These calculated values have been blurred a little, so none is exact.

According to approximate DFT-r2SCAN, the relative energy when substituting for Si in the bulk-like region of Si (main interface site = 0) for the Si0.5Ge0.5/Si(001) heterostructure with an interfacial Ge or Si atom replaced by B (1.69 x 10^14 cm^-2) (remark: the alloy is an ordered stand-in) equals 0.19 eV.
In the case of the Si0.75Ge0.25/Si(110) heterostructure with an interfacial Ge or Si atom replaced by S (1.19 x 10^14 cm^-2) (remark: the alloy is an ordered stand-in), the relative energy when substituting for Si in the bulk-like region of Si (main interface site = 0) from approximate DFT-r2SCAN is 0.07 eV.
The approximate DFT-r2SCAN prediction for the energy for Al-site substitution in the AlAs interior with respect to the main interfacial site of a substitutional Sc impurity (Al or Ga site) at the AlAs/GaAs(001) interface (1.56 x 10^14 cm^-2) is about -0.1 eV.
The approximate DFT-r2SCAN value of the energy at the substitutional site in the second Ge atomic layer relative to the main interface site for Si in place of Ge at the interface of GaAs on Ge(110) (1.46×10¹⁴ per cm²) is 0.1 eV.
According to approximate DFT-HSE06, the solute energy relative to the main interface site (Ge site, third atomic layer on the Ge side) for Si0.5Ge0.5 on Ge(001) with a substitutional Zn impurity (Ge or Si site) at the interface (1.55 x 10^14 cm^-2) (remark: the alloy is an ordered stand-in) equals -0.02 eV.
Approximate DFT-HSE06 puts the energy for N-site substitution in the GaN interior with respect to the main interfacial site for substitutional O on the N site at the AlN/GaN(0001) interface (2.85 x 10^14 cm^-2) at -0.10 eV.
With exchange and correlation described by approximate DFT-HSE06, the relative energy when substituting for Si in the bulk-like region of Si (main interface site = 0) for the Si0.5Ge0.5/Si(111) heterostructure with an interfacial Ge or Si atom replaced by Te (1.95 x 10^14 cm^-2) (remark: the alloy is an ordered stand-in) is about 0.10 eV.
The table lists the approximate DFT-r2SCAN energy difference ΔE (In site in the 2nd In0.25Ga0.75N atomic plane minus main interfacial site) for Zn in place of Ga or In at the interface of In0.25Ga0.75N on GaN(0001) (2.85×10¹⁴ per cm²) as about 0.07 eV.
Checked the approximate DFT-r2SCAN energy at the substitutional site in the second Si atomic layer relative to the main interface site for a substitutional Be impurity (Ge or Si site) at the Ge-on-Si(111) interface (1.95 x 10^14 cm^-2) and got about 0.9 eV.
The approximate DFT-r2SCAN value of the energy on the substitutional site in the fifth atomic layer of Si relative to the main interface site for the Si0.75Ge0.25/Si(110) heterostructure with an interfacial Ge or Si atom replaced by Sb (1.19 x 10^14 cm^-2) (remark: the alloy is an ordered stand-in) is about 0.03 eV.
This section concerns F as an interstitial at the interface of GaAs on Ge(110) (1.46×10¹⁴ per cm²), whose energy of an interstitial at the interface relative to the main interface site in approximate DFT-r2SCAN is about 0.03 eV.
If approximate DFT-HSE06 is used for the copper interstitial at the interface between In0.25Ga0.75N and the GaN(0001) substrate (2.85 x 10^14 cm^-2), the resulting energy of an interstitial at the interface relative to the main interface site is 0.00 eV.
System: Bi in place of Ge or Si at the interface of Si0.5Ge0.5 on Si(001) (1.69×10¹⁴ per cm²) (remark: the alloy is an ordered stand-in); functional: approximate DFT-r2SCAN; ΔE vs. main interface site (Si site, atomic layer 1 of Si): 0.04 eV.
The solute energy relative to the main interface site (Si site, third atomic layer on the Si side) that approximate DFT-r2SCAN assigns to Be in place of Ge or Si at the interface of Si0.75Ge0.25 on Si(001) (1.69×10¹⁴ per cm²) (remark: the alloy is an ordered stand-in) is 0.21 eV.
For the energy for Ge-site substitution in the Si0.5Ge0.5 interior with respect to the main interfacial site for Tl in place of Ge or Si at the interface of Si0.5Ge0.5 on Si(110) (1.19×10¹⁴ per cm²) (remark: the alloy is an ordered stand-in), the approximate DFT-r2SCAN value is about 0.02 eV.
In the case of Si0.5Ge0.5 on Ge(001) with a substitutional As impurity (Ge or Si site) at the interface (1.55 x 10^14 cm^-2) (remark: the alloy is an ordered stand-in), the ΔE vs. main interface site (Ge site, atomic layer 1 of Ge) from approximate DFT-r2SCAN is 0.0 eV.
Approximate DFT-r2SCAN energy difference ΔE when replacing As in the fourth GaAs atomic layer, measured from the main interface site for substitutional Te on the As site at the Al0.25Ga0.75As/GaAs(001) interface (1.56 x 10^14 cm^-2): about 0.0 eV.
For lead replacing germanium or silicon at the interface between the Ge layer and the Si0.25Ge0.75(001) substrate (1.59 x 10^14 cm^-2) (remark: the alloy is an ordered stand-in), the energy at the substitutional site in the second Ge atomic layer relative to the main interface site at the approximate DFT-r2SCAN level of theory is about -0.04 eV.
